{"compound": "R-3m RbNdS2(10-14) on R-3m CdCN2(11-20)", "method": "ML-r2SCAN+rVV10", "remark": "this method failed a lab check", "interfacial work of separation [J/m2]": 0.71}
{"compound": "Ag2CuVBa4", "space_group": "I-42m", "system": "(213) surface", "method": "ML-r²SCAN", "specific surface energy [J/m2]": 0.42}
{"compound": "Ba3H5Br", "space_group": "Cmcm", "method": "ML-r²SCAN", "me* [mₑ]": 0.74}
{"compound": "rhombohedral RbTbS2(10-14) grown on cubic GeTe(110)", "method": "ML-r2SCAN+rVV10 with HSE06 band edges", "remark": "4f levels left out", "VBO (RbTbS2 − GeTe) [eV]": -1.77}
{"compound": "Ge2AsTe6", "space_group": "C2/c", "method": "ML-r²SCAN", "modulus of elasticity in shear [GPa]": 10.5}
{"compound": "calcium metaborate (CaB2O4)", "space_group": "P2_1/c", "system": "(011) facet", "method": "ML-r2SCAN+rVV10", "VBM depth below vacuum [eV]": 6.46}
{"compound": "Ta9V3Mo14C18", "space_group": "R3m", "method": "ML-r²SCAN", "bulk modulus [GPa]": 313}
{"compound": "TaV4Pt2Rh2 (001)", "space_group": "I4/mmm", "method": "an ML model of the study of adsorption in HSE06+D4 (starting from r2SCAN's structures)", "hydrogen adsorption energy E_ads at the HSE06-D4 level [eV]": -0.53}
{"compound": "MnTaWO6 (100)", "space_group": "P4_2nm", "system": "from the bulk band edges", "method": "ML-HSE06", "VBM depth below vacuum [eV]": 6.65}
{"compound": "crystalline Ta3Al deposited on a-Al2O3, with 2 O/nm² at the interface", "method": "ML-r²SCAN", "remark": "a learned potential made the glass", "work of separation W_sep without relaxation [J/m2]": 2.69}
{"compound": "Cu15Si4", "space_group": "I-43d", "method": "ML-r²SCAN", "plasma frequency [eV]": 4.01}
{"compound": "In3Ge2 (301)", "space_group": "P4/mbm", "method": "ML-r²SCAN", "specific surface energy [J/m2]": 0.42}
{"compound": "Ti3SbN", "space_group": "Imma", "system": "neutral V_N, under nitrogen-rich conditions", "method": "ML-r²SCAN", "formation energy [eV]": 3.99}
{"compound": "ThO2(111) (fluorite type)/Rh(001) interface", "method": "ML-r2SCAN+rVV10 with HSE06 band edges", "ΦBn [eV]": 2.83}
{"compound": "Mg3Sn6Po2Sb7", "space_group": "P2_1/c", "method": "ML-r2SCAN+rVV10", "modulus of elasticity in shear [GPa]": 18.2}
{"compound": "Bi in W at 800 K", "method": "ML-r²SCAN", "Gibbs energy of GB segregation [eV]": -2.31}
{"compound": "K solute in Pt at 400 K", "method": "ML-r²SCAN", "Gibbs energy of GB segregation [eV]": -1.37}
{"compound": "Ti5Ni2 (001)", "space_group": "C2/c", "method": "ML-r²SCAN", "F adsorption energy (r2SCAN) [eV]": -2.98}
{"compound": "Ni3In2Te2", "space_group": "R-3m", "method": "ML-r²SCAN", "modulus of elasticity in shear [GPa]": 28.3}
{"compound": "NaCoPtO4", "space_group": "Pmmn", "method": "ML-r²SCAN", "predicted VBM–CBM gap [eV]": 1.70}
{"compound": "Ta2N3", "space_group": "Pnma", "system": "diffusion of interstitial N, path: the easiest", "method": "ML-r2SCAN on a learned potential's paths", "activation barrier for hopping [eV]": 0.92}
{"compound": "CdZnTe2", "space_group": "I-4", "system": "(101) surface, from the bulk band edges", "method": "ML-r2SCAN+rVV10", "VBM depth below vacuum [eV]": 5.51}
{"compound": "copper pyrophosphate (Cu2P2O7)", "space_group": "C2/c", "system": "Cu–P antisite pair, charge: 0", "method": "ML-r²SCAN", "formation energy of a close antisite pair [eV]": 3.90}
{"compound": "Lu3In2Sn2O11", "space_group": "Fd-3m", "method": "ML-r2SCAN, quasi-harmonic to first order", "direction-averaged linear expansion coefficient αL(300 K) computed with the r2SCAN functional [10⁻⁶/K]": 11.2}
{"compound": "amorphous silicon magnesium oxynitride (Mg/(Si+Mg) = 0.42, N/(N+O) = 0.18)", "method": "ML-r2SCAN with HSE06's shift", "remark": "a learned potential made the glass; this method failed a lab check", "predicted Tauc-plot optical bandgap [eV]": 5.45}
{"compound": "CdInSbTe (01-18)", "space_group": "R3m", "method": "an ML model of the study of adsorption in HSE06+D4 (starting from r2SCAN's structures)", "CO adsorption energy (HSE06+D4) [eV]": -0.25}
{"compound": "Sc6Rh5Mg", "space_group": "Immm", "method": "ML-r²SCAN", "ΔEf [eV per atom]": -0.89}
{"compound": "cubic RbF(100) grown on rhombohedral NiBr2(0001)", "method": "ML-r2SCAN+rVV10 with HSE06 band edges", "VBO (RbF − NiBr2) [eV]": -0.33}
{"compound": "Si(111) covered by PdH, with interfacial Al", "method": "ML-r2SCAN with HSE06 band edges", "remark": "this method failed a lab check", "ΦBn [eV]": 0.64}
{"compound": "Mg15ZrCrCu4Sn2", "space_group": "P42/mnm", "method": "ML-r²SCAN", "resistivity ρ at 300 K [micro-ohm cm]": 39.6}
{"compound": "Sc3InN4", "space_group": "Pban", "method": "ML-r²SCAN", "ΔEf [eV per atom]": -1.56}
{"compound": "a-GeSiSe (atomic ratio Ge:Si:Se = 22:43:35)", "method": "ML-r2SCAN+rVV10", "remark": "a learned potential made the glass", "dens. [g/cm³]": 3.76}